Estimates for ideal, clean interfaces

Q: What does estimated r²SCAN+rVV10 give for TlInS2(0001) (P6_3/mmc) covered by SrSn2As2(0001) (R-3m) (remark: this method failed a lab check: work of separation)?
A: The work of separation is 0.3 J/m².

Q: What does estimated r²SCAN+rVV10 give for NbIr3(110) (Pm-3m) covered by ScSe(100) (Fm-3m)?
A: The work of separation is 3.4 J/m².

Q: What does estimated r²SCAN+rVV10 give for NbB(001) (Cmcm) covered by Ag(100) (Fm-3m)?
A: The work of separation is 2.5 J/m².

Task: estimate the estimated r²SCAN+rVV10 result for I-42d CuInSe2(110) on R-3m SrCN2(01-12).
Answer: work of separation 0.8 J/m²

Q: What does estimated r²SCAN+rVV10 give for R-3m Bi(01-15) on Fm-3m Cu(111)?
A: The work of separation is 1.5 J/m².

Task: estimate the estimated r²SCAN+rVV10 result for As2Te3(100) (C2/m) covered by Sr2Nb5O9(001) (P4/mmm) (remark: this method failed a lab check: work of separation).
Answer: work of separation 0.8 J/m²

Task: estimate the estimated r²SCAN+rVV10 result for TiPtGe(110) (F-43m) covered by Nb2Se3(10-1) (P2_1/m) (remark: this method failed a lab check: work of separation).
Answer: work of separation 1.3 J/m²

Q: What does estimated r²SCAN+rVV10 give for Ir(001) in contact with litharge-type PbO(001) (remark: this method failed a lab check: a work of adhesion's change between two substrates)?
A: The work of separation is 1.3 J/m².

Q: What does estimated r²SCAN+rVV10 give for P63/mmc Ru(10-10) on P-3m1 MgI2(0001) (remark: this method failed a lab check: work of separation)?
A: The work of separation is 0.5 J/m².

Task: estimate the estimated r²SCAN+rVV10 result for Fm-3m ScSb(100) on P6/mmm YGa2(11-20).
Answer: work of separation 1.4 J/m²

Q: What does estimated r²SCAN+rVV10 give for SrMg2N2(0001) (P-3m1) covered by BP(110) (F-43m)?
A: The work of separation is 1 J/m².

Task: estimate the estimated r²SCAN+rVV10 result for Sm2O2S(0001) (P-3m1) covered by CoSi2(111) (Fm-3m) (remark: this method failed a lab check: work of separation).
Answer: work of separation 2.1 J/m²